Learned estimates of DFT results for possibly hypothetical materials

With ML-DD-r²SCANH with spin-orbit coupling, we obtain for Nb1 O6 Rb1 Te1 (Imma, orthorhombic) a predicted band-gap energy of 5.15 eV.
Calculations on W2TiO8 (P213) with ML-HSE yield a predicted band-gap energy of 4.45 eV.